Estimates, from a fitted model

Table. ML-estimated Debye temperature [K].
ZrPd2Si = 245
NaScNiP2O11 = 451
Ni0.2152Mn2.4748Fe0.62Ge (space group P63/mmc) = 398
Sr0.8Ba0.2Cu2As2 = 253
BaAs3Pd5 = 232
Yb9Mg4Bi9 = 163
FeTe8Ti4 (space group P63/mmc) = 219
CsC2 = 145